Estimated by a model fitted to DFT

estimated r²SCAN+rVV10 predicts that IrGe (001) on a Na$_{3}$AgO$_{2}$ (001) substrate (remark: this method failed a lab check: work of separation) has an ideal work of separation (W$_{sep}$) of 1 J/m^2.

estimated r²SCAN+rVV10 predicts that Mo$_{2}$GaC (0001) on a PbF$_{2}$ (111) substrate (remark: this method failed a lab check: work of separation) has an ideal work of separation (W$_{sep}$) of 1.2 J/m^2.

estimated r²SCAN+rVV10 gives Fm-3m Ir2P(100) on I4/mmm Gd2BiO2(103) an ideal work of separation (W$_{sep}$) of 2.8 J/m^2.

estimated r²SCAN+rVV10 predicts that C2/m Ni3Sn4(100) on Fm-3m DyH2(111) has an ideal work of separation (W$_{sep}$) of 2.1 J/m^2.

estimated r²SCAN+rVV10 predicts that P63/mmc Ru(0001) on Pnma PtSi(100) has an ideal work of separation (W$_{sep}$) of 4.1 J/m^2.

estimated r²SCAN+rVV10 gives ThS$_{2}$ (001) on a B (10$\bar{1}$1) substrate an ideal work of separation (W$_{sep}$) of 1.9 J/m^2.

estimated r²SCAN+rVV10 predicts that Ir (110) on a BiAlO$_{3}$ (11$\bar{2}$0) substrate (remark: this method failed a lab check: work of separation) has an ideal work of separation (W$_{sep}$) of 2.3 J/m^2.

estimated r²SCAN+rVV10 gives P-62m CaAgAs(0001) on P-3m1 Ge2Sb2Te5(0001) an ideal work of separation (W$_{sep}$) of 0.6 J/m^2.

estimated r²SCAN+rVV10 gives InAs (111)A on an AlF$_{3}$ (0001) substrate an ideal work of separation (W$_{sep}$) of 0.6 J/m^2.

estimated r²SCAN+rVV10 predicts that Zr$_{5}$Si$_{3}$ (10$\bar{1}$0) on a TiSb$_{2}$ (101) substrate has an ideal work of separation (W$_{sep}$) of 2.9 J/m^2.

estimated r²SCAN+rVV10 gives Pm-3m Ni3Si(100) on I-42d SiO2(001) (remark: this method failed a lab check: work of separation) an ideal work of separation (W$_{sep}$) of 2.4 J/m^2.

estimated r²SCAN+rVV10 gives InTe (100) on a SrAgP (10$\bar{1}$4) substrate (remark: this method failed a lab check: work of separation) an ideal work of separation (W$_{sep}$) of 1 J/m^2.

estimated r²SCAN+rVV10 predicts that P63/mmc Ta2GaC(0001) on R-3m SrCN2(11-20) (remark: this method failed a lab check: work of separation) has an ideal work of separation (W$_{sep}$) of 1.2 J/m^2.

estimated r²SCAN+rVV10 gives ScPt$_{3}$ (100) on an InP (110) substrate (remark: this method failed a lab check: work of separation) an ideal work of separation (W$_{sep}$) of 2.6 J/m^2.

estimated r²SCAN+rVV10 gives TbTe (100) on a Ru (10$\bar{1}$1) substrate an ideal work of separation (W$_{sep}$) of 2.7 J/m^2.

estimated r²SCAN+rVV10 gives CuBr (110) on a MgGeP$_{2}$ (101) substrate an ideal work of separation (W$_{sep}$) of 0.8 J/m^2.

estimated r²SCAN+rVV10 predicts that In (101) on a PtP$_{2}$ (100) substrate (remark: this method failed a lab check: work of separation) has an ideal work of separation (W$_{sep}$) of 1.6 J/m^2.

estimated r²SCAN+rVV10 predicts that I41/a SrZnF4(112) on R-3c CaCO3(10-14) has an ideal work of separation (W$_{sep}$) of 0.8 J/m^2.

estimated r²SCAN+rVV10 gives Al (100) on a ZrS$_{2}$ (0001) substrate (remark: this method failed a lab check: work of separation) an ideal work of separation (W$_{sep}$) of 0.5 J/m^2.

estimated r²SCAN+rVV10 gives RhSi (100) on a Ru (0001) substrate an ideal work of separation (W$_{sep}$) of 4.1 J/m^2.

estimated r²SCAN+rVV10 gives SrY$_{2}$O$_{4}$ (001) on a MnF$_{2}$ (100) substrate an ideal work of separation (W$_{sep}$) of 1.5 J/m^2.

estimated r²SCAN+rVV10 predicts that Cmcm YSi(001) on P4/mbm Nb3Si2(100) has an ideal work of separation (W$_{sep}$) of 2.5 J/m^2.

estimated r²SCAN+rVV10 predicts that LaBi (100) on a ZnF$_{2}$ (100) substrate (remark: this method failed a lab check: work of separation) has an ideal work of separation (W$_{sep}$) of 1.1 J/m^2.

estimated r²SCAN+rVV10 predicts that LaCuO$_{3}$ (01$\bar{1}$2) on a ZrB$_{12}$ (100) substrate has an ideal work of separation (W$_{sep}$) of 5.2 J/m^2.